Neural-network predictions (not first-principles results):

Ba<sub>2</sub>Ir<sub>3</sub>PtNi<sub>4</sub> (P-4m2, tetragonal) by ML-r2SCAN -> ε′(633 nm) -3.8
DyTiO3 (P-1) by ML-r²SCAN+U (remark: 4f moments left out) -> net magnetization 0.001 μB per atom